# Predictions of a model fitted to DFT for possibly hypothetical materials (not calculations)

ML-r2SCAN+rVV10 run on Ti₁₂GeTe₂O₃₂ [C2] finished: volume = 10.8 Å³ per atom
ML-r2SCAN+rVV10 run on Sc₃B₃S₂O₁₅ [Ama2] finished: volume = 10.6 Å³ per atom
ML-r2SCAN+rVV10 run on Rb3Y2PuS6 [C2/m] finished: volume = 27.5 Å³ per atom
ML-r2SCAN+U run on BaP2O6 [C2] finished: volume = 14.9 Å³ per atom